Machine-learning estimates, not calculations

Task: estimate the ML-r2SCAN+rVV10 result for Cu3Au(111)/rutile-type titanium dioxide (101) (remark: this method failed a lab check: a work of adhesion's change between two substrates).
Answer: ideal work of separation 1.2 J/m²

Q: What does ML-r2SCAN+rVV10 give for Pm-3m ErMg(100) on Pnma Ca2Ge(001) (remark: this method failed a lab check: work of separation)?
A: The ideal work of separation is 1.4 J/m².

Q: What does ML-r2SCAN+rVV10 give for titanium monoboride (101) on a Gd2BiO2(101) substrate?
A: The ideal work of separation is 2.9 J/m².

Task: estimate the ML-r2SCAN+rVV10 result for dicobalt boride (101) on a platinum(100) substrate.
Answer: ideal work of separation 4.7 J/m²

Q: What does ML-r2SCAN+rVV10 give for Fm-3m Co2FeAl(111) on Im-3m W(111)?
A: The ideal work of separation is 5.1 J/m².

Task: estimate the ML-r2SCAN+rVV10 result for P4/mmm MnPt(101) on C2/m TaTe2(20-1).
Answer: ideal work of separation 1.2 J/m²

Q: What does ML-r2SCAN+rVV10 give for copper(111) on a LaCd(100) substrate?
A: The ideal work of separation is 2.5 J/m².

Q: What does ML-r2SCAN+rVV10 give for barium trisulfide (100) on a lead sulfide (100) substrate?
A: The ideal work of separation is 0.5 J/m².

Q: What does ML-r2SCAN+rVV10 give for gallium arsenate (0001) on a rhombohedral molybdenum disulfide (0001) substrate?
A: The ideal work of separation is 0.4 J/m².

Q: What does ML-r2SCAN+rVV10 give for Zr5Te6(10-10) on a bismuth oxytelluride (112) substrate (remark: this method failed a lab check: work of separation)?
A: The ideal work of separation is 0.9 J/m².

Task: estimate the ML-r2SCAN+rVV10 result for Cmcm TiSi2(021) on Pm-3n V3Sb(110).
Answer: ideal work of separation 5 J/m²

Q: What does ML-r2SCAN+rVV10 give for Fm-3m Ni(100) on Pmmn TaNi3(001)?
A: The ideal work of separation is 4.7 J/m².